Surrogate-model predictions

surrogate r²SCAN+rVV10 run on ScB₁₂(111)/La₂O₂S(0001) interface (remark: this method failed a lab check: work of separation) finished: work of separation = 1.8 J/m²
surrogate r²SCAN+rVV10 run on Pb(001) in contact with OsB₂(110) (remark: this method has passed no lab check, and failed one on pairs that react) finished: work of separation = 1.6 J/m²
surrogate r²SCAN+rVV10 run on Pnma Pt2Ge3(201) on Pm-3m LaSn3(100) finished: work of separation = 2 J/m²
surrogate r²SCAN+rVV10 run on Sn(100)/MgB₇(010) interface (remark: this method failed a lab check: work of separation) finished: work of separation = 2.1 J/m²
surrogate r²SCAN+rVV10 run on F-43m ZnSe(110) on P21/m Bi2In4S9(100) finished: work of separation = 0.5 J/m²
surrogate r²SCAN+rVV10 run on BaMoO₃(110)/Pd₂B(101) interface finished: work of separation = 1.1 J/m²
surrogate r²SCAN+rVV10 run on Y₅Ge₃(101̄0)/RuAl(100) interface finished: work of separation = 4.3 J/m²
surrogate r²SCAN+rVV10 run on CaF₂(110)/Pb₂O₃(100) interface finished: work of separation = 1.1 J/m²